| Formula | Symmetry | System | Theory | Remark | Result |
|---|---|---|---|---|---|
| Rh(001) on Hf-ended SrHfO3(010) (orthorhombic perovskite structure) | - | - | ML-r2SCAN+rVV10 with HSE06 band edges | - | Schottky barrier Φn 2.93 eV |
| ScGaFe2O6 | Immm | - | ML-r2SCAN and HSE06 | - | electronic contribution to the dielectric constant 4.59 |
| NbP(001) on ZrSe2(0001) | - | - | ML-r2SCAN+rVV10 with HSE06 band edges | this method failed a lab check | Schottky barrier Φn 0.13 eV |
| rhombohedral As4In4SeZn | R3m | As(Se), defect formation energy minimized over growth conditions | ML-r2SCAN+rVV10 with HSE06 band edges | further charges may be stable | formation energy with the Fermi level at midgap 0.09 eV |